Estimated by a model fitted to DFT

Within surrogate r2SCAN+rVV10, an I4/mmm NbGa$_3$(101)/Cmcm ScGe(001) junction is found to have a W$_{sep}$ of 2.2 J m-2.